1. Mg6AgIn5 (P2/m): ML-r2SCAN imaginary part of the dielectric constant due to interband transitions at 1.25 eV 22.9
2. monoclinic ZnGaH₅ (C2/c): ML-r²SCAN shifted to the HSE06 gap+SOC optical absorption coefficient for vertical transitions at a wavelength of 589 nm 0.0 per μm
3. monoclinic C₁₄H₁₀Na₂S₆ (P2₁/c): ML-r²SCAN+rVV10 maximum phonon gap 1452 cm-1
4. hexagonal CdS(112̄0) deposited on cubic BAs(100): ML-r²SCAN+rVV10 interface dipole barrier -0.33 eV